| formula | space group | case | theory | remark | result |
|---|---|---|---|---|---|
| amorphous magnesium hafnium oxynitride (Mg<sub>0.63</sub>Hf<sub>0.37</sub>O<sub>0.788</sub>N<sub>0.388</sub>) | - | - | ML-r2SCAN+rVV10 | a learned potential made the glass | Young's modulus (Y) 139 GPa |
| rhombohedral silver aluminum ditelluride (AgAlTe<sub>2</sub>) | R3m | - | ML-r2SCAN+rVV10 | - | modulus of rigidity 15.2 GPa |
| Na(110)–PbF<sub>2</sub>(111) interface | - | - | ML-r2SCAN+rVV10 | this method failed a lab check | reversible work per unit area to separate the interface into two free surfaces 0.60 J m⁻² |
| Rh(001) on BiOCl(001) (matlockite structure) | - | - | ML-r2SCAN+rVV10 | this method failed a lab check | reversible work per unit area to separate the interface into two free surfaces 0.76 J m⁻² |
| VCdIn2I6 | C2/c | - | ML-r2SCAN+rVV10 | - | E<sub>form</sub> -0.60 eV/atom |
| amorphous Se<sub>0.42</sub>Si<sub>0.42</sub>Zr<sub>0.16</sub> | - | - | ML-r2SCAN+rVV10 | a learned potential made the glass | Young's modulus (Y) 45.8 GPa |
| Cd(0001)–Sr-terminated SrZrO<sub>3</sub>(010) interface | - | - | ML-r2SCAN+rVV10 with HSE06 band edges | - | electron Schottky barrier 2.11 eV |
| ordered Cs₀.₅Na₀.₅Cl | P4/mmm | - | ML-DFT-r2SCAN | - | estimated band gap E<sub>g</sub> 5.35 eV |
| monoclinic C<sub>6</sub>H<sub>4</sub>N<sub>4</sub>O<sub>3</sub>Zn | P2<sub>1</sub>/c | F<sub>O</sub> | ML-DFT-HSE06 | further charges may be stable | (0/1+) thermodynamic transition level above the valence band edge 1.64 eV |
| Y3Si5 on c-BN(001) | - | - | ML-DFT-r2SCAN | - | interfacial energy 3.04 J m⁻² |
| tetragonal GaAg<sub>2</sub>BSe<sub>4</sub> | I-42d | B–Ga antisite pair, charge: 0 | ML-DFT-r2SCAN | - | site-exchange energy for two neighboring atoms 0.48 eV |
| tetragonal ZnCu<sub>2</sub>PSe<sub>4</sub> | I-42m | neutral Va<sub>Zn</sub>, Zn-rich | ML-r2SCAN+rVV10 | - | E<sub>f</sub> 1.03 eV |